Machine-learning estimates, not calculations

ML-predicted HSE06 predicts that Cd on La's site next to Nb on La's site in hexagonal La2O3 (remark: shallow levels aren't counted) has a E(+3/+2) − E_VBM of 0.49 eV.

ML-HSE06 predicts that a carbon interstitial beside a nitrogen atom occupying an oxygen site in β-Ga2O3 (C2/m) (remark: shallow levels aren't counted) has a +2/+1 charge-state transition energy above the VBM of 1.15 eV.

ML-predicted HSE06 gives Cl replacing an O atom paired with Fe substituting for Ti in antiferrodistortive SrTiO3 a binding energy in the neutral charge state of 2.73 eV.

ML-HSE06 gives a single W atom replacing Hf immediately neighbouring the Zr vacancy in HfZrO4 (Pc) (an ordered alloy) (remark: shallow levels aren't counted) a -7/-8 thermodynamic level below the CBM of 0.07 eV.

estimated HSE06 predicts that Au(Si) diffusing via V(Si) in the 0 charge state in SiC (4H) has a kinetic barrier to long-range diffusion of 4.32 eV.

estimated HSE06 gives substitutional yttrium on the silicon sublattice next to an extra, interstitial sodium atom in α-quartz SiO2 a binding energy of the complex formed via Y_Si(-1) + Na_i(-1) → Y_Si–Na_i(-2) of 0.2 eV.

ML-estimated HSE06 gives a nearest-neighbor pair of Si replacing an In atom and As replacing an In atom in zinc-blende InP (F-43m) a fixed-charge binding energy for As_In(+2) + Si_In(+1) → As_In–Si_In(+3) of -0.5 eV.

ML-predicted HSE06 predicts that the 1NN complex of Ba at a site normally held by Mo with an interstitial Be atom in 2H-MoS2 (remark: shallow levels aren't counted) has a location of ε(+1/0) above the valence band edge of 0.02 eV.